Within ML-r2SCAN, amorphous magnesium silicon lanthanum oxide (Si/(Mg+Si+La) = 0.34, La/(Mg+Si+La) = 0.18) (remark: a learned potential made the glass) is found to have an estimated energy gap including band tails of 4.3 eV.
Within ML-r2SCAN+D3, amorphous Ga6Ge3Se91 (remark: a learned potential made the glass) is found to have an estimated band gap (tail states excluded) of 1.5 eV.
Within ML-HSE06, amorphous tellurium yttrium oxide (Y/(Te+Y) = 0.31) (remark: a learned potential made the glass) is found to have an estimated energy gap including band tails of 3.7 eV.
amorphous lanthanum silicon tantalum oxide (Si/(La+Si+Ta) = 0.35, Ta/(La+Si+Ta) = 0.24) was studied in ML-r2SCAN (remark: a learned potential made the glass), where its estimated energy gap including band tails equals 4.2 eV.